Estimates from a network trained on simulations for known or invented materials.

Ni2HfSe3 [P21/m] by ML-r2SCAN+rVV10 -> predicted energy gap 0.00 eV